Sc$_3$V$_3$Ga$_8$Co$_2$Ru$_2$ [P$\bar{6}$] was studied in ML-r²SCAN, where its modulus of rigidity (G) equals 68 GPa.